Estimates, from a fitted model

Columns: ML-estimated thermal conductivity [W m⁻¹ K⁻¹]; ML-estimated enthalpy of formation [eV/at.]; ML-estimated Debye characteristic temperature [K]
Cu0.85Rh0.15: 74, -0.01, 335
SiPbS2: 1.27, -0.62, 183
Yb1.7Sc0.3Si2O7: 4.00, -3.50, 508
Sr4GdAl9O19: 2.60, -3.49, 517
Mn3NbP3O11: 2.26, -2.47, 462
BaSMoO5F2: 1.39, -2.38, 262
BaRu3Sn5.9Bi0.1: 3.23, -0.33, 239
Sn4As2Se: 12.6, -0.21, 212
Ca0.14La0.86B6 (#221): 73, -0.52, 759
Rb0.01Ag0.99ZnF3: 2.13, -2.03, 316
Cu4TiO4: 1.52, -1.42, 332
Sc0.27Yb1.73Si2O7: 4.05, -3.49, 506
Zn2O: 8.3, -0.97, 291
TlAgF2: 0.56, -1.44, 148
Ca2Ru0.25Pt0.75O4: 2.79, -2.33, 393
LuTlGe3S8: 0.82, -0.80, 223